Values estimated by a neural network for materials that may not exist

ML-r2SCAN+rVV10 with HSE06 band edges predicts that cadmium chloride (0001)/silicon(110) has a valence-band offset (film minus the substrate) of -3.46 eV.
ML-r2SCAN+rVV10 with HSE06 band edges predicts that P63mc AlN(10-10) on P213 RuSi(110) has a valence-band offset (film minus the substrate) of -2.66 eV.
ML-r2SCAN+rVV10 with HSE06 band edges predicts that cesium hexachloroplatinate (111)/SrGeTeO₆(0001) has a valence-band offset (film minus the substrate) of -0.95 eV.
ML-r2SCAN+rVV10 with HSE06 band edges predicts that magnesium fluoride (100)/Ag₂GeS₃(010) has a valence-band offset (film minus the substrate) of -5.41 eV.
ML-r2SCAN+rVV10 with HSE06 band edges gives t-ZrO₂(101)/SiC₂N₄(100), coincidence cell 2 a valence-band offset (film minus the substrate) of -1.20 eV.
ML-r2SCAN+rVV10 with HSE06 band edges predicts that R-3c LaAlO3(01-12) on P42/mnm MnF2(100) has a valence-band offset (film minus the substrate) of 0.25 eV.
ML-r2SCAN+rVV10 with HSE06 band edges predicts that scandium(III) selenide (001)/potassium arsenide (0001) has a valence-band offset (film minus the substrate) of -0.76 eV.
ML-r2SCAN+rVV10 with HSE06 band edges gives F-43m GaP(110) on P-4m2 AlInP2(112) [zincblende (110)] a valence-band offset (film minus the substrate) of 0.19 eV.
ML-r2SCAN+rVV10 with HSE06 band edges predicts that gallium fluoride (011̄2)/RbNdS₂(101̄4), coincidence cell 2 (remark: 4f levels left out) has a valence-band offset (film minus the substrate) of -5.74 eV.
ML-r2SCAN+rVV10 with HSE06 band edges gives R-3m KErS2(0001) on F-43m InP(111)B (remark: 4f levels left out) a valence-band offset (film minus the substrate) of -0.97 eV.
ML-r2SCAN+rVV10 with HSE06 band edges gives tin dioxide (100)/aluminum antimonide (110) a valence-band offset (film minus the substrate) of -3.13 eV.
ML-r2SCAN+rVV10 with HSE06 band edges predicts that gallium antimonide (111)A/gallium arsenide (111)B has a valence-band offset (film minus the substrate) of 0.33 eV.
ML-r2SCAN+rVV10 with HSE06 band edges predicts that P-31m SrSb2O6(10-12) on Fdd2 Au2O3(110) has a valence-band offset (film minus the substrate) of -1.42 eV.
ML-r2SCAN+rVV10 with HSE06 band edges gives P42/m La2Pd2O5(110) on P63/mmc LiNbO2(0001) a valence-band offset (film minus the substrate) of -1.84 eV.
ML-r2SCAN+rVV10 with HSE06 band edges predicts that rhombohedral gallium oxide (011̄2)/NiSi₃P₄(102) has a valence-band offset (film minus the substrate) of -3.82 eV.
ML-r2SCAN+rVV10 with HSE06 band edges predicts that AlGaAs₂(100) [zincblende (110)]/silver oxide (110) has a valence-band offset (film minus the substrate) of 0.58 eV.
ML-r2SCAN+rVV10 with HSE06 band edges predicts that P4/nmm SnO(001) on P63mc CdS(11-20) has a valence-band offset (film minus the substrate) of 1.50 eV.
ML-r2SCAN+rVV10 with HSE06 band edges gives lithium cobalt oxide (0001)/GeAsSe(001) a valence-band offset (film minus the substrate) of 0.22 eV.
ML-r2SCAN+rVV10 with HSE06 band edges gives ScAlCO(011̄2)/Ba₃Nb₂O₈(0001) a valence-band offset (film minus the substrate) of 4.89 eV.
ML-r2SCAN+rVV10 with HSE06 band edges predicts that gallium arsenide (110)/LiMgAs(001) (P4/nmm) has a valence-band offset (film minus the substrate) of -0.13 eV.
ML-r2SCAN+rVV10 with HSE06 band edges predicts that molybdenum trioxide (100)/RbYS₂(112̄0), coincidence cell 2 has a valence-band offset (film minus the substrate) of -2.48 eV.
ML-r2SCAN+rVV10 with HSE06 band edges predicts that lead zirconate (100)/silicon(100) has a valence-band offset (film minus the substrate) of -1.17 eV.
ML-r2SCAN+rVV10 with HSE06 band edges predicts that potassium magnesium fluoride (110)/ScAl₃C₃(0001) has a valence-band offset (film minus the substrate) of -7.25 eV.
ML-r2SCAN+rVV10 with HSE06 band edges gives zinc fluoride (100)/boron arsenide (111)B a valence-band offset (film minus the substrate) of -4.89 eV.
ML-r2SCAN+rVV10 with HSE06 band edges gives Sb₂Te₂Se(0001)/lanthanum oxyfluoride (101) a valence-band offset (film minus the substrate) of 2.05 eV.
ML-r2SCAN+rVV10 with HSE06 band edges predicts that calcium hexafluoroplatinate (011̄2)/ferric oxide (0001) has a valence-band offset (film minus the substrate) of -1.91 eV.
ML-r2SCAN+rVV10 with HSE06 band edges predicts that F-43m SiGe(110) on F-43m HoNiSb(110) (remark: 4f levels left out) has a valence-band offset (film minus the substrate) of 0.09 eV.
ML-r2SCAN+rVV10 with HSE06 band edges predicts that strontium nitride bromide (101̄4)/zinc diphosphide (001) has a valence-band offset (film minus the substrate) of -0.18 eV.
ML-r2SCAN+rVV10 with HSE06 band edges predicts that beryllium selenide (110)/silver hexafluorotantalate (001) has a valence-band offset (film minus the substrate) of 2.52 eV.
ML-r2SCAN+rVV10 with HSE06 band edges gives Sr₂GeSi₂O₈(100) (P4bm)/bismuth telluride (0001) a valence-band offset (film minus the substrate) of -3.23 eV.
ML-r2SCAN+rVV10 with HSE06 band edges predicts that tellurium trioxide (101̄1)/zinc oxide (0001)B, coincidence cell 2 has a valence-band offset (film minus the substrate) of -1.47 eV.
ML-r2SCAN+rVV10 with HSE06 band edges gives GST(0001)/magnesium silicon nitride (100) a valence-band offset (film minus the substrate) of 1.71 eV.